A fitted model's guesses

When the Zn2La (01-12) surface (space group R-3m, rhombohedral) is calculated with ML-r²SCAN, the work function Φ is 3.03 eV. We ran ML-HSE06 on Ho3ZnGeIn7 (space group P63, hexagonal) (remark: 4f levels left out) and found that its estimated bandgap is 0.00 eV.